Estimates, from a fitted model

# ML-estimated band-gap energy [electronvolts]
PCr(SeO4)2 (space group #14): 3.2
In2Sb3Se7I: 1.4
RbSiB3Te7: 1.5
CaCeCuS3: 1.9
Zn0.3Hg0.7Se: 0.47
RbTbTe3O8: 3.5
Y3FeO6 (space group #36): 3.0
K2CuO2: 1.7
Ag2SiF2(SeO3)2: 3.5
HgAsSe3: 1.6
Tl0.8Cu0.2BiSeS: 0.50
NaEuP4O12: 3.5
VH7N4: 3.2
Sr2Ni0.9Mg0.1WO6: 3.2
K3Y7Hf3O18: 5.2
Bi0.4Dy0.6VO4: 2.7